Estimates from a network trained on simulations for real and hypothetical materials.

hexagonal Zr2PSe2 (space group P63mc, no. 186) by ML-r2SCAN => product of resistivity and electron mean free path along the most favourable axis 16.9 ×10⁻¹⁶ Ω m²